Estimated by a model fitted to DFT

ML-HSE06 gives the Ba_Hf–N_i center in baddeleyite-type hafnium oxide a binding energy (positive if they attract) (between neutral defects) of 3.23 eV.
ML-predicted HSE06 gives the Ge_Ga–Be_i center in hexagonal gallium nitride a binding energy (positive if they attract) (Ge_Ga(+1) + Be_i(+2) → Ge_Ga–Be_i(+3)) of -1.04 eV.
ML-predicted HSE06 gives F on Si's site next to Ni on Si's site in diamond cubic Si [Fd-3m] a binding energy (positive if they attract) (between neutral defects) of 2.04 eV.
estimated HSE06 gives the B_C–F_Si center in 4H-silicon carbide [P63mc] a binding energy (positive if they attract) (B_C(-1) + F_Si(+2) → B_C–F_Si(+1)) of 2.93 eV.
ML-predicted HSE06 predicts that the Sn_Al–H_i center in alpha-alumina has a binding energy (positive if they attract) (between neutral defects) of 2.77 eV.